Learned estimates of DFT results for known or invented materials.

Compound & Space group & Method & Lowest plasma frequency [eV] \\
\hline
Sr3Pd4Bi4 & Immm & ML-r²SCAN+rVV10 & 2.44 \\
La2Be2Co2Ni5Ru & Amm2 & ML-r2SCAN & 2.00 \\
BaAg5Al7 & Imm2 & ML-r2SCAN & 4.24 \\
Ce2Cu3Si4 & Cmce & ML-r2SCAN & 1.84 \\
La2Ge3IrGa4 & P-4m2 & ML-r2SCAN & 1.93 \\
Mg7Sc14Ta3VIr21 & P-3m1 & ML-r2SCAN & 2.16 \\
W2CrTi3 & R-3m & ML-r2SCAN & 2.66 \\
La2Ru2Ga & Immm & ML-r2SCAN & 3.11 \\
Pd6InTe & C2/m & ML-r2SCAN & 3.91 \\
YHfNbAl3Zn2W & R3 & ML-r2SCAN & 2.75 \\
Y5Ge3C & P2/c & ML-r2SCAN & 1.15 \\
Sc5Ti5As8S2 & Imm2 & ML-r2SCAN & 1.51 \\
Sr3Y3TiVSb6 & R3m & ML-r2SCAN & 0.69 \\
Sr8AuPb2 & C2/m & ML-r2SCAN & 1.17 \\
BaAuBi & P-6m2 & ML-r2SCAN & 0.76 \\
Sm4SeS3 & C2/m & ML-r2SCAN & 4.63 \\